Estimates, from a fitted model

Columns: ML-estimated thermal conductivity λ [W/m·K]; ML-estimated volume modulus [GPa]
Ba3Fe2F12, 2.1 49
CdSbSCl2, 0.65 31
KZnBi, 2.1 26
BaMg(GeO3)2, 2.7 80
In0.4C0.6N, 5.3 55
Sb6MoSe5S6, 1.0 30
Nb1.77Al2.23, 18 150
SrBeF4, 2.9 59